Output of a DFT surrogate for real and hypothetical materials:

amorphous Hf95Au5 oxynitride with 64% N by ML-r2SCAN+rVV10 (remark: a learned potential made the glass) => formation energy per atom (E_form) -2.36 eV per atom
a-SiO2/a-HfO2 (oxide layer: 75% Ge + 25% Sn) by ML-r2SCAN (remark: a learned potential made the glass; this method failed a lab check; the HfO2 is largely crystalline) => ΔVth -0.081 V